Output of a DFT surrogate for real and hypothetical materials

Calculations on Hf(0001) on a CaWO4(001) (scheelite type) substrate with ML-r²SCAN+rVV10 with HSE06 band edges yield a Φ_Bn of 1.00 eV.

Calculations on Co(0001) on BaO-ended BaTiO3(001) (cubic perovskite structure) with ML-r²SCAN+rVV10 with HSE06 band edges yield a Φ_Bn of 1.38 eV.

Calculations on Pt3Sn(111) on ZnAl2O4(001) (spinel structure) with ML-r²SCAN+rVV10 with HSE06 band edges yield a Φ_Bn of 3.04 eV.

With ML-r²SCAN+rVV10 with HSE06 band edges, we obtain for Cu(111) on MgSiN2(100) (β-NaFeO2 structure) a Φ_Bn of 3.30 eV.

Calculations on Bi(0001) on a LaAlO3(11−20) (rhombohedral perovskite type) substrate with ML-r²SCAN+rVV10 with HSE06 band edges yield a Φ_Bn of 1.85 eV.

Calculations on Rh(001) on a LaGaO3(010) (orthorhombic perovskite type) substrate with ML-r²SCAN+rVV10 with HSE06 band edges yield a Φ_Bn of 3.01 eV.

Calculations on Ni(111) on a CaWO4(112) (scheelite type) substrate with ML-r²SCAN+rVV10 with HSE06 band edges yield a Φ_Bn of 1.42 eV.

Calculations on Nb(110) on ZnGa2O4(001) (spinel structure) with ML-r²SCAN+rVV10 with HSE06 band edges yield a Φ_Bn of 0.34 eV.

Calculations on Bi(0001) on a Sr-terminated SrHfO3(101) (orthorhombic perovskite type) substrate with ML-r²SCAN+rVV10 with HSE06 band edges yield a Φ_Bn of 3.53 eV.

With ML-r²SCAN+rVV10 with HSE06 band edges, we obtain for Be(0001) on an YF3(010) (β-YF3 type) substrate a Φ_Bn of 4.01 eV.

With ML-r²SCAN+rVV10 with HSE06 band edges, we obtain for Au(111) on a BaF2(111) (fluorite type) substrate a Φ_Bn of 4.52 eV.

With ML-r²SCAN+rVV10 with HSE06 band edges, we obtain for CuPd(110) on a Nb2O5(100) (B-type pentoxide type) substrate a Φ_Bn of 0.46 eV.

With ML-r²SCAN+rVV10 with HSE06 band edges, we obtain for V(110) on a PbF2(111) (fluorite type) substrate a Φ_Bn of 2.16 eV.

Calculations on CuZn(110) on GeO2(0001) (quartz structure) with ML-r²SCAN+rVV10 with HSE06 band edges yield a Φ_Bn of 0.50 eV.

Calculations on Y(0001) on Hf-ended SrHfO3(010) (orthorhombic perovskite structure) with ML-r²SCAN+rVV10 with HSE06 band edges yield a Φ_Bn of 1.03 eV.

Calculations on Ir(111) on a HfSiO4(101) (zircon type) substrate with ML-r²SCAN+rVV10 with HSE06 band edges yield a Φ_Bn of 4.51 eV.